Surrogate-model predictions for materials that may not exist (not calculations).

crystal; theory; remark; Φ_Bn [eV]
tetragonal NbTe₄ (100)/orthorhombic Tl₂BeF₄ (100); ML-r²SCAN+rVV10 with HSE06 band edges; this method failed a lab check; 3.14
cubic YB₆ (110)/orthorhombic ZnSiN₂ (100); ML-r²SCAN+rVV10 with HSE06 band edges; this method failed a lab check; 2.27
orthorhombic SrNbO₃ (100)/orthorhombic Ba₂PdF₆ (111); ML-r²SCAN+rVV10 with HSE06 band edges; this method failed a lab check; 1.02
orthorhombic HfSi (210)/cubic LuN (100), coincidence cell 2; ML-r²SCAN+rVV10 with HSE06 band edges; this method failed a lab check; -0.09
orthorhombic TiGe₂ (111)/tetragonal PrOCl (001); ML-r²SCAN+rVV10 with HSE06 band edges; "this method failed a lab check; 4f levels left out"; 2.41
cubic Al (110)/orthorhombic BaSiN₂ (010); ML-r²SCAN+rVV10 with HSE06 band edges; this method failed a lab check; 2.55
I4/mcm Ta5Ge3(110) on P-3m1 CaZn2As2(0001), fit 3; ML-r²SCAN+rVV10 with HSE06 band edges; this method failed a lab check; 0.71
P-6m2 MoP(0001) on F-43m BAs(100); ML-r²SCAN+rVV10 with HSE06 band edges; this method failed a lab check; 1.39
cubic Fe (110)/trigonal ZrSe₂ (0001); ML-r²SCAN+rVV10 with HSE06 band edges; this method failed a lab check; 0.15
cubic YMg (110)/cubic MgO (100), coincidence cell 2; ML-r²SCAN+rVV10 with HSE06 band edges; this method failed a lab check; 2.11
Pm-3m Ti3AlC(100) on Pn-3m Cu2O(111); ML-r²SCAN+rVV10 with HSE06 band edges; this method failed a lab check; 0.68
monoclinic CuAl (11-2)/rhombohedral CdCN₂ (01-12); ML-r²SCAN+rVV10 with HSE06 band edges; this method failed a lab check; 1.61
cubic Ti₃InN (110)/rhombohedral InGaZnO₄ (11-20); ML-r²SCAN+rVV10 with HSE06 band edges; this method failed a lab check; -0.09
Cmcm Hf3AlN(001) on I4/mmm Ca2ZnN2(001); ML-r²SCAN+rVV10 with HSE06 band edges; this method failed a lab check; 0.43
orthorhombic PdSi (011)/cubic BeS (110); ML-r²SCAN+rVV10 with HSE06 band edges; this method failed a lab check; 1.60
cubic Pt (110)/rhombohedral InF₃ (01-12), coincidence cell 2; ML-r²SCAN+rVV10 with HSE06 band edges; this method failed a lab check; 1.52
tetragonal Cr₅B₃ (001)/orthorhombic Pb₂OClF (001); ML-r²SCAN+rVV10 with HSE06 band edges; this method failed a lab check; 0.80
C2/c Cu6Sn5(110) on I41/amd ScPO4(110); ML-r²SCAN+rVV10 with HSE06 band edges; this method failed a lab check; 1.81
monoclinic MoO₂ (010)/cubic CaF₂ (111); ML-r²SCAN+rVV10 with HSE06 band edges; this method failed a lab check; 4.16
hexagonal WN (10-10)/orthorhombic ZnCl₂ (110); ML-r²SCAN+rVV10 with HSE06 band edges; this method failed a lab check; 2.47
cubic Cu (111)/cubic Lu₂Sn₂O₇ (110); ML-r²SCAN+rVV10 with HSE06 band edges; this method failed a lab check; 1.44
P63/mmc Cr2AlC(10-10) on I41/a BaAu2O4(112); ML-r²SCAN+rVV10 with HSE06 band edges; this method failed a lab check; 1.13
trigonal TiSe₂ (0001)/BF₃ (100) [Pm-3m]; ML-r²SCAN+rVV10 with HSE06 band edges; this method failed a lab check; 3.17
cubic TaC (100)/cubic NaBr (100); ML-r²SCAN+rVV10 with HSE06 band edges; this method failed a lab check; 1.56